Formula & Space group & Case & Method & Result \\
\hline
NSi₂ & P6₂22, hexagonal & - & ML-r2SCAN & bulk over shear modulus 1.54 \\
Hf₂Pd₂Cu₂InAl & P4̄m2, tetragonal & - & ML-r2SCAN & absorption of a small sphere in water (700 to 1350 nm) 5.16 μm²/μm³ \\
intermetallic Ba₂Th₅Sn₂Au₁₀ & P4₁, tetragonal & - & ML-LDA & volume 23.5 Å³ per atom \\
magnesium gold phosphide (Mg₅Au₆P) & Immm, orthorhombic & - & ML-r2SCAN & formation energy with spin-orbit coupling -0.49 eV/atom \\
CrSbS & P213 & - & ML-HSE06 & reflectance below the gap 0.339 \\
BaTaNi₅Te₄Se₃ & Pm3̄m, cubic & - & ML-r2SCAN & density 7.17 g/cm³ \\
C5H8N4OS & P21/c & at 300 K & ML-r²SCAN+U & median free path (heat carriers) 9.2 nm \\
intermetallic Hf₅V₃ & P4/mmm, tetragonal & - & ML-r2SCAN & elastic constant (C11) 178 GPa \\
intermetallic Sc₂OsAl₃ & P6₃/mmc, hexagonal & - & ML-r2SCAN & spin polarisation of current 8 % \\
MgSb₂Te₄ & R3̄m, rhombohedral & - & ML-r²SCAN+rVV10 and r²SCAN & strongest infrared line 88 cm-1 \\
calcium titanium oxide (Ca₂TiO₄) & Pbca, orthorhombic & - & ML-r2SCAN & mean phonon frequency 336 cm-1 \\
thallium bismuth fluoride (TlBiF₆) & R3̄, rhombohedral & - & ML-HSE06 & predicted band gap with spin-orbit coupling 3.75 eV \\
In0.0625Ga0.9375As0.1875Sb0.8125/In0.8125Al0.0625Ga0.125As on InAs0.5625Sb0.4375(001) & - & - & ML-HSE06 + spin-orbit coupling & predicted second layer's gap 0.188 eV \\
barium technetium oxide (Ba₃Tc₂O₇) & I4/mmm, tetragonal & - & ML-r2SCAN & hole density of states mass 5.9 m_e \\
sodium lithium bromide (Na₂Li₃Br₅) & C2/m, monoclinic & - & ML-r²SCAN+rVV10 & predicted least direct gap with spin-orbit coupling 5.16 eV \\
intermetallic SrMn₂Pt₃ & P6/mmm, hexagonal & - & ML-r2SCAN & sunlight absorbed by an opaque piece 40.3 % \\
Cs₂Li₂TeSe & Pmc2₁, orthorhombic & at a temperature of 300 K & ML-r2SCAN & lattice thermal conductivity (c) 0.57 W/(m K) \\
CoNb₂(As₂O₇)₃ & P2₁/c, monoclinic & - & ML-r²SCAN+U shifted to the HSE06 gap & onset of direct absorption at 1 per μm 4.05 eV \\
Cd3AsI2Cl & Pm & - & ML-r²SCAN+rVV10 shifted to the HSE06 gap & onset of direct absorption at 1 per μm 1.95 eV \\
Zn3Al2As4 & Pnma & - & ML-r²SCAN+rVV10 and r²SCAN & electron polaron binding 9 meV \\
Al3Zn3Cu14Hg3 & P3m1 & - & ML-r2SCAN & cohesive energy 3.11 eV/atom \\
tin indium telluride (SnIn₂Te₄) & P4₃2₁2, tetragonal & - & ML-r²SCAN+rVV10 & cohesive energy 3.02 eV/atom \\
Na4Mg3Cr4CdF24 & P-31c & - & ML-HSE06 & electronic polarisability 25.9 Å³ per formula unit \\
ZnCoON & P4/nmm, tetragonal & at a temperature of 300 K & ML-r2SCAN & heat capacity weighted anharmonic linewidth percent of frequency 1.65 \\
C13H15Cl2KO3Ru & P-1 & - & ML-r²SCAN+rVV10 & distance to the next valence band 0.005 eV \\
GeIr₂O₆ & Pnnm, orthorhombic & - & ML-r2SCAN & wavelength (dip in reflectance) 590 nm \\
Ti₂N₂BrCl & Pmm2, orthorhombic & - & ML-r²SCAN+rVV10 shifted to the HSE06 gap & direct absorption at 589 nm 4.8 per μm \\
Mg2SbO2(BiO4) & Cmcm & - & ML-r2SCAN & strongest infrared line's intensity 1088 km/mol \\
Ca2V2O7 & P-1 & - & ML-HSE06 & birefringence 0.103 \\
intermetallic CrRh₅ & P6̄2m, hexagonal & - & ML-r2SCAN & interband ε2 (0.75 eV) 105 \\
barium manganese scandium sulfide (BaMnSc₂S₅) & Amm2, orthorhombic & at a temperature of 300 K & ML-r2SCAN & four phonon percent of heat carrying phonons scattering 10.1 \\
intermetallic TaPt₂Zn & Pm3̄m, cubic & - & ML-r2SCAN & reflectance (650 nm) 58.9 % \\